At the ML-r2SCAN+rVV10 level, Co10Si2AsP3 (space group P-6) shows a K0 of 220 GPa.
At the ML-r2SCAN level, ScCu₉Ga₂ (space group #166) shows a K0 of 137 GPa.
According to ML-r2SCAN+rVV10, GeBi₁₅P₁₆ (space group #6) has a K0 of 43 GPa.
According to ML-r2SCAN, LiSc₂Be₂TlO₃F₆ (space group #155) has a K0 of 83 GPa.
At the ML-r2SCAN level, V₃Te₄ (space group #58) shows a K0 of 53 GPa.
At the ML-r2SCAN level, Cs2KHfOF5 (space group P-1) shows a K0 of 34 GPa.
According to ML-r2SCAN, Zr₆CuP₂ (space group #189) has a K0 of 134 GPa.
According to ML-r2SCAN, Ta4CuP (space group P4/mcc) has a K0 of 228 GPa.
According to ML-r2SCAN, Hf6Ta3Mg4N6 (space group R-3m) has a K0 of 157 GPa.
According to ML-r2SCAN+rVV10, TiH₇SeCuN₂P₆ (space group #7) has a K0 of 23 GPa.
According to ML-r2SCAN, Ta₄GeC₂Sb₂ (space group #187) has a K0 of 98 GPa.
At the ML-r2SCAN level, RbScTi₂Se₂S₄ (space group #12) shows a K0 of 27 GPa.
According to ML-r2SCAN, Y6Si3Ni3Ge8Pt2 (space group I4/mmm) has a K0 of 112 GPa.
At the ML-r2SCAN+rVV10 level, CoNb₃Te₈ (space group #65) shows a K0 of 34 GPa.
According to ML-r2SCAN, BiNi2Ga (space group P-6m2) has a K0 of 119 GPa.
At the ML-r2SCAN+rVV10 level, La6Ge3Se14 (space group P3) shows a K0 of 56 GPa.
According to ML-r2SCAN, GaSnO₃ (space group #162) has a K0 of 108 GPa.
According to ML-r2SCAN, Ti₃Ni₄Si (space group #229) has a K0 of 184 GPa.
According to ML-r2SCAN, Ce₄Ti₁₂Ge₅N₁₂ (space group #160) has a K0 of 174 GPa.
According to ML-r2SCAN, HfZrTa₂Au₂N₂ (space group #6) has a K0 of 207 GPa.
At the ML-r2SCAN level, Sc₈CoAg₂ (space group #2) shows a K0 of 70 GPa.
At the ML-r2SCAN level, Sr₂HfZnMo₂Se₉ (space group #150) shows a K0 of 42 GPa.
According to ML-r2SCAN, ScCr2Ga9Se12 (space group P-1) has a K0 of 35 GPa.
At the ML-r2SCAN level, LaYIn5Ga2Pd11 (space group P4/mmm) shows a K0 of 124 GPa.
According to ML-r2SCAN+D4, Ga₆NbO₈Cl₇ (space group #11) has a K0 of 38 GPa.
According to ML-r2SCAN, IrInGa₂ (space group #63) has a K0 of 116 GPa.
At the ML-r2SCAN level, Co₃Pd₄ (space group #12) shows a K0 of 183 GPa.
According to ML-r2SCAN, Sr₄CdO₅ (space group #166) has a K0 of 101 GPa.
According to ML-r2SCAN+rVV10, Ce₃ZrTi₄Ge₈S₈ (space group #4) has a K0 of 96 GPa.
At the ML-r2SCAN level, LaY₂Bi₃ (space group #71) shows a K0 of 55 GPa.
At the ML-r2SCAN level, Cs₂Ba₄CuZn₄Ge₄Si₂₅ (space group #82) shows a K0 of 71 GPa.
According to ML-r2SCAN, Hf₄AuSb (space group #12) has a K0 of 129 GPa.